{"formula": "Cr2Ir3B5", "sg": "Imm2", "xc": "ML-r²SCAN", "compression modulus [GPa]": 277}
{"formula": "C13H10N4", "sg": "Cc", "xc": "ML-r2SCAN+rVV10", "G [GPa]": 5.0}
{"formula": "I4/mmm NbPd3(112) on I-42d CuBSe2(101)", "xc": "ML-r2SCAN+rVV10", "remark": "this method failed a lab check", "ideal work of separation (W_sep) [J/m²]": 2.03}
{"formula": "amorphous Sc0.79Ti0.21O1.605", "xc": "an ML model of a learned potential", "density [g/cm³]": 3.98}
{"formula": "SrRu2Pt", "sg": "R-3m", "xc": "ML-r²SCAN", "formation enthalpy [eV per atom]": -0.15}
{"formula": "Fm-3m BaSe (100) on top of I4/mmm XeF2 (101)", "xc": "ML-r2SCAN+rVV10 with HSE06 band edges", "valence-band offset (film minus the substrate) [eV]": 2.53}
{"formula": "TlZn3Hf3F21", "sg": "P4212", "xc": "ML-PBE0", "ion-clamped dielectric constant": 2.17}
{"formula": "TlNdS2", "sg": "R-3m", "case": "As on S's site", "xc": "ML-r2SCAN+rVV10 with HSE06 band edges", "remark": "further charges may be stable; 4f levels left out", "charge-state transition level (+/0) referenced to the VBM [eV]": 0.13}
{"formula": "GaScN", "sg": "I4/mmm", "xc": "ML-r²SCAN", "formation enthalpy [eV per atom]": -1.26}
{"formula": "Ti", "sg": "Fm-3m", "case": "dilute As solute", "xc": "ML-r²SCAN", "solution energy E_sol (elemental solute reference) [eV]": -1.83}
{"formula": "P63/mmc MoS2 (0001)/R-3m KDyS2 (0001) interface", "xc": "ML-r2SCAN+rVV10", "remark": "this method failed a lab check", "ideal work of separation (W_sep) [J/m²]": 0.29}
{"formula": "TiTe2 contact to single-layer WSSe (Se side down)", "xc": "ML-r2SCAN+rVV10 with HSE06 band edges", "remark": "this method failed a lab check", "n-SBH [eV]": 1.63}
{"formula": "Cr2MoAl", "sg": "P4/mmm", "case": "(001) surface", "xc": "ML-BEEF-vdW, on RPBE's structures", "BEEF-vdW adsorption energy of CO [eV]": -2.27}
{"formula": "phosphorus trioxide", "sg": "P21", "xc": "ML-r2SCAN and r2SCAN+rVV10", "ion-clamped dielectric constant": 3.37}
{"formula": "Bi4AuCl3", "sg": "P-62m", "xc": "ML-r2SCAN+rVV10", "G [GPa]": 8.0}
{"formula": "monolayer Bi2Te3 on Rh(110)", "xc": "ML-r2SCAN+rVV10 with HSE06 band edges", "remark": "this method failed a lab check", "n-SBH [eV]": -0.48}
{"formula": "amorphous Zn0.55Ti0.24In0.21O1.345", "xc": "ML-r2SCAN+rVV10", "remark": "a learned potential made the glass", "Young's modulus of elasticity [GPa]": 102}
{"formula": "Na7Sr8Mg9 (01-11)", "sg": "P-3m1", "xc": "ML-RPBE", "adsorption energy of atomic nitrogen at the GGA-RPBE level [eV]": -0.85}
{"formula": "NaLuZrSe2O2", "sg": "Imma", "xc": "ML-HSE", "predicted energy gap [eV]": 2.37}
{"formula": "Sc3Ti4Te6As2 (213)", "sg": "I4cm", "xc": "ML-r2SCAN+rVV10", "vacuum work function [eV]": 4.20}
{"formula": "PtHf4C3", "sg": "P63/mmc", "xc": "ML-GGA-PBEsol", "compression modulus [GPa]": 215}
{"formula": "P63/mmc Ti2AlC(0001) on I4/m Ga2Te5(100)", "xc": "ML-r2SCAN+rVV10", "remark": "this method failed a lab check", "ideal work of separation (W_sep) [J/m²]": 2.88}
{"formula": "Au2V2Rh", "sg": "I4/mmm", "case": "vanadium vacancy migration, path: the easiest", "xc": "ML-r2SCAN on a learned potential's paths", "barrier height for migration [eV]": 1.26}
{"formula": "Cd27Te19Se8", "sg": "R-3m", "case": "at 300 K", "xc": "ML-r2SCAN+rVV10", "isotopically pure lattice thermal conductivity [W/m·K]": 0.87}